Al0.5625Ga0.4375P/Al0.3125Ga0.6875As0.25P0.75 on GaP(001) / ML-HSE06 with spin–orbit coupling (remark: this method failed a lab check) / ΔEv (Al0.5625Ga0.4375P relative to Al0.3125Ga0.6875As0.25P0.75) -0.4 eV
Al0.5625Ga0.4375As/Ge on Si0.95Ge0.05(110) / ML-HSE06 with spin–orbit coupling (remark: this method failed a lab check) / ΔEv (Al0.5625Ga0.4375As relative to Ge) -0.9 eV
InAs/AlAsSb (Sb content 37.5%) interface on InP(001) / ML-HSE06 with spin–orbit coupling (remark: this method failed a lab check) / ΔEv (InAs relative to AlAs0.625Sb0.375) 0.2 eV
ZnTe/ZnCdTe (Zn content 81.25%) interface on InAs0.625P0.375(001) / ML-HSE06 with spin–orbit coupling (remark: this method failed a lab check) / ΔEv (ZnTe relative to Zn0.8125Cd0.1875Te) 0.0 eV
InAlAs (In content 6.25%)/SiGe (Ge content 53.125%) interface on GaAs(110) / ML-HSE06 with spin–orbit coupling (remark: this method failed a lab check) / ΔEv (In0.0625Al0.9375As relative to Si0.46875Ge0.53125) -0.8 eV
SiGe (Ge content 31.25%)/SiGe (Ge content 81.25%) interface on Ge(001) / ML-HSE06 with spin–orbit coupling (remark: this method failed a lab check) / ΔEv (Si0.6875Ge0.3125 relative to Si0.1875Ge0.8125) -0.3 eV
In0.1875Ga0.8125As0.4375Sb0.5625/AlSb on In0.125Al0.875Sb(001) / ML-HSE06 with spin–orbit coupling (remark: this method failed a lab check) / ΔEv (In0.1875Ga0.8125As0.4375Sb0.5625 relative to AlSb) 0.4 eV
CdMgS (Cd content 18.75%)/In0.3125Al0.3125Ga0.375P0.875Sb0.125 interface on Si0.03Ge0.97(110) / ML-HSE06 with spin–orbit coupling (remark: this method failed a lab check) / ΔEv (Cd0.1875Mg0.8125S relative to In0.3125Al0.3125Ga0.375P0.875Sb0.125) -2.1 eV
Si0.9375Ge0.03125Sn0.03125/SiGe (Ge content 25%) interface on Si0.75Ge0.25(001) / ML-HSE06 with spin–orbit coupling (remark: this method failed a lab check) / ΔEv (Si0.9375Ge0.03125Sn0.03125 relative to Si0.75Ge0.25) -0.1 eV
Si0.03125Ge0.96875/GaAs on In0.4375Ga0.5625P(001) / ML-HSE06 with spin–orbit coupling (remark: this method failed a lab check) / ΔEv (Si0.03125Ge0.96875 relative to GaAs) 0.6 eV
InGaAs (In content 43.75%)/ZnSeTe (Te content 6.25%) interface on GaAs(001) / ML-HSE06 with spin–orbit coupling (remark: this method failed a lab check) / ΔEv (In0.4375Ga0.5625As relative to ZnSe0.9375Te0.0625) 0.9 eV
MgZnO (Mg content 37.5%)/In0.25Al0.4375Ga0.3125N interface on GaN(10−10) / ML-HSE06 with spin–orbit coupling (remark: this method failed a lab check) / ΔEv (Mg0.375Zn0.625O relative to In0.25Al0.4375Ga0.3125N) -0.2 eV
SiGe (Ge content 43.75%)/SiSn (Sn content 6.25%) interface on Ge(001) / ML-HSE06 with spin–orbit coupling (remark: this method failed a lab check) / ΔEv (Si0.5625Ge0.4375 relative to Si0.9375Sn0.0625) 0.1 eV
GaAs0.9375P0.0625/In0.6875Al0.3125P on InP(001) / ML-HSE06 with spin–orbit coupling (remark: this method failed a lab check) / ΔEv (GaAs0.9375P0.0625 relative to In0.6875Al0.3125P) 0.7 eV
Al0.375Ga0.625As0.9375P0.0625/InAlP (In content 37.5%) interface on InP(001) / ML-HSE06 with spin–orbit coupling (remark: this method failed a lab check) / ΔEv (Al0.375Ga0.625As0.9375P0.0625 relative to In0.375Al0.625P) 0.5 eV
Al0.4375Ga0.5625Sb/InAs0.875P0.125 on In0.0625Ga0.9375Sb(001) / ML-HSE06 with spin–orbit coupling (remark: this method failed a lab check) / ΔEv (Al0.4375Ga0.5625Sb relative to InAs0.875P0.125) 0.4 eV
In0.5Ga0.5P/Al0.6875Ga0.3125As on InP(001) / ML-HSE06 with spin–orbit coupling (remark: this method failed a lab check) / ΔEv (In0.5Ga0.5P relative to Al0.6875Ga0.3125As) -0.1 eV
GaAs0.3125Sb0.6875/GaSb on InP(001) / ML-HSE06 with spin–orbit coupling (remark: this method failed a lab check) / ΔEv (GaAs0.3125Sb0.6875 relative to GaSb) -0.3 eV
GaAsSb (Sb content 93.75%)/GaSb interface on In0.4375Al0.5625Sb(001) / ML-HSE06 with spin–orbit coupling (remark: this method failed a lab check) / ΔEv (GaAs0.0625Sb0.9375 relative to GaSb) 0.0 eV
InGaAs (In content 68.75%)/In0.125Al0.875As0.6875P0.3125 interface on GaAs(001) / ML-HSE06 with spin–orbit coupling (remark: this method failed a lab check) / ΔEv (In0.6875Ga0.3125As relative to In0.125Al0.875As0.6875P0.3125) 0.8 eV
AlGaSb (Al content 37.5%)/GaSb interface on InAs0.8125Sb0.1875(001) / ML-HSE06 with spin–orbit coupling (remark: this method failed a lab check) / ΔEv (Al0.375Ga0.625Sb relative to GaSb) -0.2 eV
Al0.25Ga0.75As0.5625P0.1875Sb0.25/SiGe (Ge content 65.625%) interface on GaAs(110) / ML-HSE06 with spin–orbit coupling (remark: this method failed a lab check) / ΔEv (Al0.25Ga0.75As0.5625P0.1875Sb0.25 relative to Si0.34375Ge0.65625) -0.2 eV
InP/In0.9375Al0.0625As0.625P0.375 interface on InAs(001) / ML-HSE06 with spin–orbit coupling (remark: this method failed a lab check) / ΔEv (InP relative to In0.9375Al0.0625As0.625P0.375) -0.1 eV
AlGaP (Al content 37.5%)/InGaP (In content 12.5%) interface on GaP(001) / ML-HSE06 with spin–orbit coupling (remark: this method failed a lab check) / ΔEv (Al0.375Ga0.625P relative to In0.125Ga0.875P) -0.3 eV
Al0.5625Ga0.4375As0.25Sb0.75/Al0.3125Ga0.6875Sb on GaSb(110) / ML-HSE06 with spin–orbit coupling (remark: this method failed a lab check) / ΔEv (Al0.5625Ga0.4375As0.25Sb0.75 relative to Al0.3125Ga0.6875Sb) -0.2 eV
In0.625Ga0.375As/In0.6875Ga0.3125P on InP(001) / ML-HSE06 with spin–orbit coupling (remark: this method failed a lab check) / ΔEv (In0.625Ga0.375As relative to In0.6875Ga0.3125P) 0.3 eV
SiSn (Sn content 12.5%)/SiGe (Ge content 71.875%) interface on GaAs(110) / ML-HSE06 with spin–orbit coupling (remark: this method failed a lab check) / ΔEv (Si0.875Sn0.125 relative to Si0.28125Ge0.71875) -0.2 eV
InGaN (In content 25%)/AlGaN (Al content 93.75%) interface on GaN(0001) / ML-HSE06 with spin–orbit coupling (remark: this method failed a lab check) / ΔEv (In0.25Ga0.75N relative to Al0.9375Ga0.0625N) 0.8 eV
InGaN (In content 31.25%)/GaN interface on AlN(0001) / ML-HSE06 with spin–orbit coupling (remark: this method failed a lab check) / ΔEv (In0.3125Ga0.6875N relative to GaN) 0.4 eV
In0.8125Ga0.1875As0.875Sb0.125/In0.25Al0.125Ga0.625As on AlAs0.125Sb0.875(001) / ML-HSE06 with spin–orbit coupling (remark: this method failed a lab check) / ΔEv (In0.8125Ga0.1875As0.875Sb0.125 relative to In0.25Al0.125Ga0.625As) 0.0 eV
AlAs/AlSb on GaAs(110) / ML-HSE06 with spin–orbit coupling (remark: this method failed a lab check) / ΔEv (AlAs relative to AlSb) -1.3 eV
ZnCdSe (Zn content 68.75%)/GaAsP (P content 18.75%) interface on GaAs(001) / ML-HSE06 with spin–orbit coupling (remark: this method failed a lab check) / ΔEv (Zn0.6875Cd0.3125Se relative to GaAs0.8125P0.1875) -0.7 eV